Properties predicted by machine learning for real and hypothetical materials (not first-principles results):

| compound | symmetry | theory | remark | result |
|---|---|---|---|---|
| P4/nmm TmOI(001) on I41/a SrMoO4(001) | - | ML-r2SCAN+rVV10 | this method failed a lab check | separation work 0.33 J/m^2 |
| ZrSi2 on GaN(10-10) | - | ML-r2SCAN | - | interfacial energy 0.76 J/m^2 |
| GaSiTaO6 | P42nm | ML-LDA | - | bulk modulus 267 GPa |
| Ba4TiP4 | P-1 | ML-r2SCAN | - | heat of formation -1.29 eV/atom |
| a-SnAsSe (atomic ratio Sn:As:Se = 6:37:57) | - | ML-r2SCAN+rVV10 | a learned potential made the glass | energy of formation from the elements -0.07 eV/atom |
| Sn(100) on KBr(110) (rock salt structure) | - | ML-r2SCAN+rVV10 | this method failed a lab check | ideal work of separation (W_sep) 0.28 J/m^2 |
| Sr2Bi2O2S3 | C2/m | ML-r2SCAN+rVV10 | - | m_e* 0.50 mₑ |
| a-B28.3Hf12.7O41.3N17.7 | - | ML-r2SCAN+rVV10 | a learned potential made the glass | dens. 4.92 g/cm3 |